* inverse spinel Ga2MgO4 (P4122, No. 91), phosphorus-on-oxygen substitution, under the most favorable growth conditions for the defect: ML-r²SCAN with HSE06 band edges (remark: further charges may be stable) defect formation enthalpy with the Fermi energy at midgap 3.91 eV
* Au4Tl3KO8 (Cmcm, No. 63), native oxygen interstitial, under the most favorable growth conditions for the defect: ML-r²SCAN with HSE06 band edges (remark: further charges may be stable) defect formation enthalpy with the Fermi energy at midgap 1.28 eV
* MgCO3 (Pnma), Fe on Mg's site, in the growth that favours it most: ML-r²SCAN with HSE06 band edges (remark: further charges may be stable) defect formation enthalpy with the Fermi energy at midgap 0.47 eV
* kesterite ZnAg2SiSe4, silver vacancy defect, under the most favorable growth conditions for the defect: ML-r²SCAN with HSE06 band edges (remark: further charges may be stable) defect formation enthalpy with the Fermi energy at midgap -0.03 eV
* Tl2CS2F6 (P1, No. 1), fluorine-on-sulfur antisite defect, under the most favorable growth conditions for the defect: ML-r²SCAN with HSE06 band edges (remark: further charges may be stable) defect formation enthalpy with the Fermi energy at midgap 0.59 eV
* TcPbO4Br (C2/m, No. 12), native oxygen interstitial, under the most favorable growth conditions for the defect: ML-r²SCAN with HSE06 band edges (remark: further charges may be stable) defect formation enthalpy with the Fermi energy at midgap 2.03 eV
* Zn3Se2S (Cc, No. 9), interstitial palladium, under the most favorable growth conditions for the defect: ML-r²SCAN with HSE06 band edges (remark: further charges may be stable) defect formation enthalpy with the Fermi energy at midgap 2.10 eV
* BeAg2SiS4 (I-4, No. 82), silicon-on-sulfur antisite defect, under the most favorable growth conditions for the defect: ML-r²SCAN with HSE06 band edges (remark: further charges may be stable) defect formation enthalpy with the Fermi energy at midgap 4.13 eV
* InZnMg3AgY3K3Se5O7 (P1, No. 1), nitrogen-on-oxygen substitution: an ML model of the study of a defect (r²SCAN+rVV10, against HSE06's band edges, with one trapped carrier's self-interaction removed) (remark: further charges may be stable) E_f(defect) at EF = (EV + EC)/2 for the most favorable chemical potentials 3.04 eV
* Bi4O4Se3 (Amm2, No. 38), bromine-on-selenium substitution: an ML model of the study of a defect (r²SCAN, against HSE06's band edges) (remark: further charges may be stable) E_f(defect) at EF = (EV + EC)/2 for the most favorable chemical potentials 0.63 eV
* AlGaO3 (C2/m, No. 12), silicon-on-gallium substitution, under the most favorable growth conditions for the defect: ML-r²SCAN with HSE06 band edges (remark: further charges may be stable) defect formation enthalpy with the Fermi energy at midgap -0.50 eV
* InNiS2 (I-42d, No. 122), copper-on-indium substitution: an ML model of the study of a defect (r²SCAN+rVV10, against HSE06's band edges) (remark: further charges may be stable) E_f(defect) at EF = (EV + EC)/2 for the most favorable chemical potentials 0.42 eV